Rough figures, taken from calculations and perturbed at random.

Checked the approximate hybrid DFT (HSE06) metastable transition level ε(0/1−) measured down from the CBM for an O–O defect pair (Oᵢ–Oᵢ) in hexagonal lanthanum sesquioxide (#164) and got about 2.92 eV.
Turning to O on As's site next to Te on As's site in zinc-blende AlAs (F-43m) (remark: the host may rearrange around O_As–Te_As(0)), the approximate hybrid DFT (HSE06) metastable transition level ε(1+/0) measured down from the CBM amounts to 1.32 eV.
[approximate hybrid DFT (HSE06)] The metastable transition level ε(4+/3+) measured down from the CBM for Ca on Al's site next to N on O's site in alpha-Al2O3 (R-3c) (remark: Ca_Al–N_O(+4) can rearrange into a lower defect; Ca_Al–N_O(+4) may not be converged; the host may rearrange around Ca_Al–N_O(+4)) is about 7.8 eV.
For a Cd–vacancy defect pair (Cd_Ga–V_P) in zinc-blende gallium monophosphide, approximate hybrid DFT (HSE06) gives the metastable transition level ε(2+/1+) measured down from the CBM as about 1.6 eV.
Turning to a C–vacancy defect pair (C_N–V_B) in h-boron nitride (remark: C_N–v_B(0) can rearrange into a lower defect; C_N–v_B can rearrange into a lower defect), the approximate hybrid DFT (HSE06) metastable transition level ε(0/1−) measured down from the CBM amounts to 2.86 eV.
For a vacancy of O next to a vacancy of O in InGaZnO4 (P2/m, an ordered alloy) (remark: v_O–v_O(+4) may not be converged), we find the approximate hybrid DFT (HSE06) metastable transition level ε(4+/3+) measured down from the CBM to be 0.88 eV.
Approximate hybrid DFT (HSE06) | a Hf–O defect pair (Hf_Ga–Oᵢ) in monoclinic gallium sesquioxide | metastable transition level ε(1+/0) measured down from the CBM | about 2.0 eV
Within approximate hybrid DFT (HSE06), the metastable transition level ε(3−/4−) measured down from the CBM for Ge on Al's site next to interstitial N in wurtzite AlN (P63mc) (remark: the host may rearrange around Ge_Al–N_i(-4); Ge_Al–N_i(-4) may not be converged) comes to 0.64 eV.
For a vacancy–vacancy defect pair (V_O–V_O) in low quartz (silicon(IV) oxide) (remark: v_O–v_O(+2) may not be converged), the metastable transition level ε(3+/2+) measured down from the CBM at the approximate hybrid DFT (HSE06) level of theory is 6.2 eV.
For C on O's site next to Ti on Al's site in alpha-Al2O3 (R-3c), the metastable transition level ε(3+/2+) measured down from the CBM at the approximate hybrid DFT (HSE06) level of theory is about 5.29 eV.
We consider a S–Ti defect pair (S_O–Ti_Hf) in monoclinic hafnium(IV) oxide (#14), for which the approximate hybrid DFT (HSE06) metastable transition level ε(2+/1+) measured down from the CBM is about 2.79 eV.
Within the approximate hybrid DFT (HSE06) approximation, the metastable transition level ε(3+/2+) measured down from the CBM for N on O's site next to interstitial H in cubic Y2O3 (Ia-3) takes the value 4.49 eV.
Next is Mg replacing Hf in baddeleyite-type hafnium(IV) oxide, where approximate hybrid DFT (HSE06) puts the metastable transition level ε(0/1−) measured down from the CBM at 4.2 eV.
As for Ge replacing Y in cubic yttrium sesquioxide, the metastable transition level ε(1+/0) measured down from the CBM with approximate hybrid DFT (HSE06) comes out at 1.99 eV.
With exchange and correlation described by approximate hybrid DFT (HSE06), the metastable transition level ε(2+/1+) measured down from the CBM for a C–N defect pair (C_O–N_O) in o-hafnium(IV) oxide (#29) is 3.10 eV.
For a B–vacancy defect pair (B_Ga–V_N) in wurtzite gallium mononitride (#186), the metastable transition level ε(2+/1+) measured down from the CBM expected from approximate hybrid DFT (HSE06) is 2.42 eV.
The approximate hybrid DFT (HSE06) value of the metastable transition level ε(3+/2+) measured down from the CBM for an Al–N defect pair (Al_Hf–N_O) in hafnium zirconate (HfZrO₄) (#7, atomically ordered alloy) is about 3.2 eV.
